Mg<sub>4</sub>IrPdGa<sub>2</sub> in P-6m2 | ML-DFT (r2SCAN) | hyperbolic bandwidth: 0.01 eV